Estimates for ideal, clean interfaces

We ran ML-predicted r²SCAN+rVV10 on P63/mmc Cr2AlC(0001) on R-3c CaCO3(0001) (remark: this method failed a lab check: work of separation) and found that its work of separation is 1.32 J/m².